Estimates, from a fitted model

"Sc3NaF10","ML-estimated Poisson's ratio","0.30"
"Sr<sub>5</sub>Li<sub>6</sub>Ca<sub>6</sub>Mg<sub>6</sub>Si<sub>10</sub>","ML-estimated Poisson's ratio","0.21"